Neural-network predictions for real and hypothetical materials

Calculations on Ta2V4O9 (space group P42/m) with ML-r²SCAN yield a K_0 of 186 GPa.
With ML-r2SCAN+rVV10, we obtain for FMg2N2Pr (space group Cmmm) a K_0 of 124 GPa.
With ML-r2SCAN+rVV10, we obtain for stannous chlorophosphate (space group P-1) a K_0 of 25.8 GPa.
With ML-r2SCAN+rVV10, we obtain for Ba14Bi4Pb3S3 (space group I-42d) a K_0 of 28.5 GPa.
Calculations on Cu4GaZr (space group F-43m) with ML-r2SCAN+rVV10 yield a K_0 of 152 GPa.
Calculations on FrHf4N10RbZr4 (space group Pmc2_1) with ML-r2SCAN+rVV10 yield a K_0 of 179 GPa.
With ML-r²SCAN, we obtain for NbNiSi (space group C2/m) a K_0 of 221 GPa.
Calculations on Ti3Zn3N (space group Fd-3m) with ML-r2SCAN+rVV10 yield a K_0 of 157 GPa.
Calculations on Au2CdO4 (space group C2/c) with ML-r²SCAN yield a K_0 of 120 GPa.
Calculations on In5LaPd (space group P4/mmm) with ML-r²SCAN yield a K_0 of 65 GPa.
Calculations on Ir8Sn3 (space group R-3c) with ML-r²SCAN yield a K_0 of 256 GPa.
Calculations on Ba2HfSc3TaO10 (space group P4/nmm) with ML-PBEsol yield a K_0 of 173 GPa.
With ML-r²SCAN, we obtain for Pb2S (space group P4_2/mnm) a K_0 of 40.5 GPa.
Calculations on EuS4W (space group I4_1/a) with ML-r²SCAN yield a K_0 of 40.0 GPa.
Calculations on PbZnO2 (space group Pmmn) with ML-r2SCAN+rVV10 yield a K_0 of 56 GPa.
With ML-r²SCAN, we obtain for AuNi2Si2 (space group I4/mmm) a K_0 of 174 GPa.